Surrogate-model predictions

- 4H-CSi [P63mc, #186], (Sn(C) + Li(i)) complex: ML-predicted HSE06 pair binding energy (neutral defects, positive if bound) 0.53 eV
- baddeleyite-type HfO2, (Mn(Hf) + Y(Hf)) complex: ML-HSE06 pair binding energy ((Mn(Hf)-Y(Hf))^1+ formed from Mn(Hf)^2+ + Y(Hf)^1-, positive if bound) 0.65 eV
- wurtzite GaN [P63mc, #186], (Cd(Ga) + Na(i)) complex: ML-predicted HSE06 pair binding energy ((Cd(Ga)-Na(i))^1+ formed from Cd(Ga)^0 + Na(i)^1+, positive if bound) 0.21 eV
- theta-Al2O3 [C2/m], Sc on Al's site next to a vacancy of O: ML-predicted HSE06 pair binding energy ((Sc(Al)-V(O))^1- formed from Sc(Al)^0 + V(O)^1-, positive if bound) 0.8 eV
- bixbyite In2O3, (Y(In) + Ni(i)) complex: estimated HSE06 pair binding energy (neutral defects, positive if bound) 0.1 eV
- zincite (OZn), (Se(O) + O(i)) complex: ML-predicted HSE06 pair binding energy (Fermi energy at mid-gap, positive if bound) -0.01 eV